Rough figures, taken from calculations and perturbed at random.

Method: approximate HSE06 with spin–orbit coupling; property: valence band offset ΔEv (positive if lower in InP); structure: the In0.3125Ga0.6875As0.8125P0.1875/InP heterojunction on a (001) InP substrate; value: 0.5 eV.
Estimated valence band offset ΔEv (positive if lower in Ba2ZrO4) for Pbcn MgTe2O5(110) on I4/mmm Ba2ZrO4(110) (approximate r2SCAN+rVV10 with HSE06 band edges): 1.3 eV.
Method: approximate r2SCAN; property: upper bound for the barrier height of long-range 3-D migration; structure: nickel hopping between interstitial positions in YF3 (Pnma, orthorhombic, orthorhombic, net charge 0); value: 0.8 eV.
For Al on Si's site next to interstitial O in 4H-SiC (P63mc), the approximate HSE06 metastable trap level Et − Ev (2-/3-) is about 1.7 eV.
As for Si(100) [Fd-3m]/Bi4Te3(10-14) [R-3m], the valence band offset ΔEv (positive if lower in Bi4Te3) with approximate r2SCAN+rVV10 with HSE06 band edges comes out at -0.86 eV.
Using approximate r2SCAN+rVV10, we find that the work of interfacial separation for NiSb2(010) [Pnnm] grown on 4H SiC(11-20) (remark: this method failed a lab check: work of separation) is 1.78 J m-2.
For the AlAs1−xPx (x = 0.0625)/Ge heterojunction on a (110) Ge substrate, the valence band offset ΔEv (positive if lower in Ge) at the approximate HSE06 with spin–orbit coupling level of theory is -1.14 eV.
Checked the approximate HSE06 trap level Et − Ev (3+/+) for a pair made of oxygen on the nitrogen site and fluorine on the nitrogen site in wurtzite GaN (P63mc, hexagonal) and got about 2.40 eV.
Applied to Be substituting for Ga or In at the In0.25Ga0.75As/GaAs(001) interface (1.56×10¹⁴/cm²), approximate r2SCAN gives the energy at the Ga site in the seventh atomic layer of GaAs relative to the main interface site as 0.0 eV.
Evaluating the impurity segregation energy (interface minus bulk Si0.5Ge0.5) for Sb in place of Ge or Si at the interface of Si0.5Ge0.5 on Si(111) (1.95×10¹⁴ per cm²) (remark: the alloy is an ordered stand-in) with approximate HSE06 gives about -0.1 eV.
With exchange and correlation described by approximate r2SCAN, the highest saddle-point energy for solute jumps for vacancy-mediated copper diffusion on the zinc sublattice in ZnSe (F-43m, cubic, zinc-blende, doubly negative, unpaired electrons: 1) is about 0.8 eV.
